Estimated by a model fitted to DFT

Task: estimate the estimated r2SCAN+rVV10 result for NbIr(101) on Ag(110).
Answer: W_sep 2.53 J/m²

Task: estimate the estimated r2SCAN+rVV10 result for CoPt(100) on PtAl(110).
Answer: W_sep 3.66 J/m²

Q: What does estimated r2SCAN+rVV10 give for Cmcm Gd3NbO7(100) on Cmcm Ta3N5(001)?
A: The W_sep is 1.99 J/m².

Q: What does estimated r2SCAN+rVV10 give for Pm-3m Ti3AlC(100) on Cmcm ScGe(001)?
A: The W_sep is 2.83 J/m².